Machine-learning estimates, not calculations

| Crystal | Space group | Case | Theory | Result |
|---|---|---|---|---|
| monoclinic HfO2 | P21/c | Sc on Hf's site next to interstitial Ni | ML-estimated HSE06 | binding energy of the -3 complex -0.07 eV |
| α-Al2O3 | - | nearest-neighbour pair of Fe substituting for Al and the O interstitial | ML-estimated HSE06 | energy lowering upon pairing, Fe_Al(-1) + O_i(0) → Fe_Al–O_i(-1) 0.83 eV |
| 3C-SiC | - | interstitial P atoms carrying total charge 0 | estimated r2SCAN | activation energy for migration 1.48 eV |
| β-Ga2O3 | - | single B atom replacing Ga as a nearest neighbour of Ge occupying one Ga site | ML-predicted HSE06 | binding energy of the +1 complex 0.08 eV |
| diamond cubic Si | Fd-3m | Fe_i-Ni_i pair | ML-predicted HSE06 | binding energy with the Fermi level at the conduction band's bottom 0.18 eV |
| wurtzite AlN | - | Si substituting for Al paired with a Zn_Al substitution | surrogate HSE06 | binding energy (positive if they attract) (between neutral defects) 5.34 eV |